Surrogate-model predictions (not first-principles results).

La₂MnPt₄Si₃ (space group P-4m2, tetragonal) by ML-r2SCAN → D(EF) with spin-orbit interaction 0.457 per eV per atom
Y₃TiZn₃Ge₂ (space group P-62m, hexagonal) by ML-r2SCAN → longitudinal acoustic velocity 5.08 km s⁻¹
Nd₂HfSiO₆ (space group P2₁/c, monoclinic) by ML-r2SCAN → D_calc 7.80 g/cm3
Al5As3Te3 (space group Pmm2) by ML-r2SCAN+rVV10 and r2SCAN → (k_t²)_max 0.24 %
CaNiZn11 (space group C2/m) by ML-r2SCAN → reflectance at a wavelength of 650 nm 66.5 %
LiBa4Mo2N7 (space group P2/c) by ML-r2SCAN shifted to the HSE06 gap → n at 589 nm 2.55
Ag₆Hg₄Bi₃Te₁₁ (space group R-3, rhombohedral) by ML-r2SCAN+rVV10 → product of resistivity and electron mean free path along the most favourable axis 45.3 ×10⁻¹⁶ Ω m²
ScIrSi (space group P3₁21, trigonal) by ML-r2SCAN → elastic constant C11 280 GPa
t-LaNbO₄, cerium dopant on a lanthanum site (Ce_La) by ML-HSE06 (remark: further charges may be stable) → (+/0) CTL below the CBM 2.98 eV
ScRhBa (space group F-43m, cubic) by ML-r2SCAN → volume-normalized absorption cross section of a small nanosphere in water (400–700 nm) 15.8 μm²/μm³
MgCeYb₂O₆ (space group R-3, rhombohedral) by ML-r2SCAN+U shifted to the HSE06 gap → E_onset (direct absorption, α = 10/μm) 4.45 eV
Pt₄Sn₅Zn (space group P4/mmm, tetragonal) by ML-r2SCAN → ωp,max 6.05 eV